# ML estimates for materials that may not exist (not first-principles results)

Calculations on ZrPd7Sb2 [I4/mmm, tetragonal] with ML-r2SCAN yield an ε_2^inter(3 eV) of 13.5.